Crystal  Theory  Remark  Electron barrier from the first layer into the second [eV]
interface of CaSnO3 with SrZr0.5Sn0.5O3 on SrTiO3(001)  an ML model of a dielectric-dependent hybrid+SOC  this method failed a lab check  1.93
interface of β-Ga2O3 with β-Al1.25Ga0.75O3 on β-Al0.75In0.5Ga0.75O3(−201)  an ML model of a dielectric-dependent hybrid+SOC  this method failed a lab check  0.98
interface of β-In0.25Ga1.75O3 with β-Al1.25In0.25Ga0.5O3 on β-Ga2O3(010)  an ML model of a dielectric-dependent hybrid+SOC  this method failed a lab check  0.98
interface of β-Al0.5In0.25Ga1.25O3 with β-Al0.5In0.5GaO3 on β-Al0.25Ga1.75O3(010)  an ML model of a dielectric-dependent hybrid+SOC  this method failed a lab check  -0.36
YScO3/Ca0.5Pb0.5SnO3 on SrTiO3(001)  an ML model of a dielectric-dependent hybrid+SOC  this method failed a lab check  -2.61
interface of SrSnO3 with AgTaO3 on SrHf0.5Ge0.5O3(001)  an ML model of a dielectric-dependent hybrid+SOC  this method failed a lab check  -0.07
β-Al1.25In0.5Ga0.25O3/β-Al0.25In0.5Ga1.25O3 on β-Al0.25In0.25Ga1.5O3(−201)  an ML model of a dielectric-dependent hybrid+SOC  this method failed a lab check  -0.63
KNbO3/BaSn0.25Ge0.75O3 on BiIn0.75Lu0.25O3(001)  an ML model of a dielectric-dependent hybrid+SOC  this method failed a lab check  -1.28
interface of β-Al1.5In0.5O3 with β-Al0.25In0.25Ga1.5O3 on β-Ga2O3(001)  an ML model of a dielectric-dependent hybrid+SOC  this method failed a lab check  -0.77
BiGaO3/SrZr0.25Ti0.75O3 on KSbO3(001)  an ML model of a dielectric-dependent hybrid+SOC  this method failed a lab check  -0.29
interface of β-Al1.5Ga0.5O3 with β-AlGaO3 on β-Al0.25Ga1.75O3(−201)  an ML model of a dielectric-dependent hybrid+SOC  this method failed a lab check  -0.39
interface of Sr0.5Ca0.5ZrO3 with AgTa0.5Nb0.5O3 on LaGaO3(001)  an ML model of a dielectric-dependent hybrid+SOC  this method failed a lab check  -2.21
interface of β-AlIn0.25Ga0.75O3 with β-Al1.5In0.5O3 on β-Al0.75Ga1.25O3(001)  an ML model of a dielectric-dependent hybrid+SOC  this method failed a lab check  0.24
interface of La0.5Bi0.5LuO3 with Ba0.5Sr0.5Hf0.75Sn0.25O3 on LSAT(001)  an ML model of a dielectric-dependent hybrid+SOC  this method failed a lab check  1.02
interface of LaInO3 with BaSnO3 on BiAlO3(001)  an ML model of a dielectric-dependent hybrid+SOC  this method failed a lab check  -2.07
β-AlIn0.25Ga0.75O3/β-Al1.5Ga0.5O3 on β-Al1.25Ga0.75O3(001)  an ML model of a dielectric-dependent hybrid+SOC  this method failed a lab check  0.90
interface of β-AlIn0.25Ga0.75O3 with β-Al1.25In0.25Ga0.5O3 on β-Ga2O3(010)  an ML model of a dielectric-dependent hybrid+SOC  this method failed a lab check  0.13
interface of NaSbO3 with CaTiO3 on LaGaO3(001)  an ML model of a dielectric-dependent hybrid+SOC  this method failed a lab check  1.37
YAl0.25In0.75O3/K0.5Ag0.5SbO3 on BaSn0.75Ge0.25O3(001)  an ML model of a dielectric-dependent hybrid+SOC  this method failed a lab check  -3.39
interface of SrSnO3 with PbZr0.75Sn0.25O3 on LaInO3(001)  an ML model of a dielectric-dependent hybrid+SOC  this method failed a lab check  0.68
LaAlO3/PbTiO3 on LaAl0.5Ga0.5O3(001)  an ML model of a dielectric-dependent hybrid+SOC  this method failed a lab check  -2.02
interface of SrSnO3 with CaHf0.25Ti0.75O3 on LaInO3(001)  an ML model of a dielectric-dependent hybrid+SOC  this method failed a lab check  0.33
interface of BaSn0.25Ti0.75O3 with KTa0.75Sb0.25O3 on BaHf0.25Ge0.75Pt3(001)  an ML model of a dielectric-dependent hybrid+SOC  this method failed a lab check  0.31
interface of β-Ga2O3 with β-Al0.25Ga1.75O3 on β-Al1.25Ga0.75O3(001)  an ML model of a dielectric-dependent hybrid+SOC  this method failed a lab check  0.22
interface of PbTi0.25Ge0.75O3 with AgNbO3 on LaScO3(001)  an ML model of a dielectric-dependent hybrid+SOC  this method failed a lab check  -0.27
interface of Ca0.5Pb0.5Zr0.5Hf0.5O3 with Ba0.5Sr0.5ZrO3 on PbHf0.75Sn0.25O3(001)  an ML model of a dielectric-dependent hybrid+SOC  this method failed a lab check  -0.34
interface of YScO3 with Sr0.5Pb0.5Sn0.5Ti0.5O3 on KNbO3(001)  an ML model of a dielectric-dependent hybrid+SOC  this method failed a lab check  -2.03
β-Al1.25Ga0.75O3/β-Al0.5In0.25Ga1.25O3 on β-Ga2O3(001)  an ML model of a dielectric-dependent hybrid+SOC  this method failed a lab check  -0.91
interface of LaScO3 with CaSnO3 on GdScO3(001)  an ML model of a dielectric-dependent hybrid+SOC  this method failed a lab check  -2.20
interface of BiAl0.75Sc0.25O3 with K0.5Na0.5TaO3 on La0.5Bi0.5Al0.75Sc0.25O3(001)  an ML model of a dielectric-dependent hybrid+SOC  this method failed a lab check  -0.12
interface of Ba0.5Sr0.5HfO3 with CaZr0.75Hf0.25O3 on SrTiO3(001)  an ML model of a dielectric-dependent hybrid+SOC  this method failed a lab check  0.36
interface of Ba0.5Ca0.5Zr0.25Sn0.75O3 with CaTiO3 on Ca0.5Pb0.5HfO3(001)  an ML model of a dielectric-dependent hybrid+SOC  this method failed a lab check  -0.83